Estimated by a model fitted to DFT

We ran surrogate r2SCAN+rVV10 on orthorhombic Ir₂Si(001) grown on L12 NbRh₃(100) and found that its work of separation is 4.7 J m-2.

We ran surrogate r2SCAN+rVV10 on rutile CoF₂(101) grown on tetragonal BaMoO₄(101) and found that its work of separation is 0.7 J m-2.

When tetragonal HfH₂(101) grown on rutile RuO₂(101) is calculated with surrogate r2SCAN+rVV10, the work of separation is 3.9 J m-2.

We ran surrogate r2SCAN+rVV10 on orthorhombic CaAg(111) grown on hexagonal AlB₂(101̄2) and found that its work of separation is 2.1 J m-2.

When cubic TiRu(110) grown on β′-TaRu(101) is calculated with surrogate r2SCAN+rVV10, the work of separation is 5.6 J m-2.

When cubic ScPt₃(100) grown on cubic HfW₂(100) is calculated with surrogate r2SCAN+rVV10, the work of separation is 5.6 J m-2.

We ran surrogate r2SCAN+rVV10 on rhombohedral MoB₂(011̄2) grown on rhombohedral Pt₂Te₃(0001) and found that its work of separation is 1.5 J m-2.

We ran surrogate r2SCAN+rVV10 on bcc K(111) grown on hexagonal AgCoO₂(0001) (remark: this method failed a lab check: work of separation) and found that its work of separation is 2.2 J m-2.